Estimated by a model fitted to DFT

According to ML-HSE06, a single Ta atom replacing Hf directly beside Ba substituting for Hf in Hf0.5Zr0.5O2 in hafnia's polar orthorhombic form, with Hf and Zr in alternate (001) planes (remark: shallow levels aren't counted) has a +2/+1 ionization level above the VBM of 0.62 eV. At the surrogate HSE06 level, Se on the C sublattice next to Li at an interstitial site in diamond (remark: shallow levels aren't counted) shows a transition level above valence band (+1/0) of 3.85 eV. According to ML-HSE06, an iron atom at an interstitial site paired with an iron interstitial in α-quartz SiO2 (remark: shallow levels aren't counted) has a transition level above valence band (+3/+2) of 0.52 eV. At the ML-HSE06 level, interstitial Be with Ga substituting for Mg as its nearest neighbour in rock-salt MgO (remark: shallow levels aren't counted) shows a transition level above valence band (+3/+1) of 4.22 eV. At the ML-predicted HSE06 level, a nearest-neighbor pair of a Co interstitial and C in place of one O atom in monoclinic HfO2 (remark: shallow levels aren't counted) shows a +8/+6 charge-state transition energy above the VBM of 1.55 eV. According to ML-predicted HSE06, C on O's site next to Na on Zn's site in wurtzite ZnO (remark: shallow levels aren't counted) has a transition level above valence band (+3/+1) of 1.02 eV. According to ML-HSE06, an interstitial Cu atom adjacent to the B_Ga substitutional defect in β-Ga2O3 (C2/m) (remark: shallow levels aren't counted) has a +1/-1 thermodynamic level (from VBM) of 4.07 eV. At the ML-predicted HSE06 level, one Ca atom in place of a host W atom in the first coordination shell of one Cr atom in an interstitial position in bulk 2H-WSe2 (remark: shallow levels aren't counted) shows a transition level for +1/0 relative to the VBM of 0.08 eV.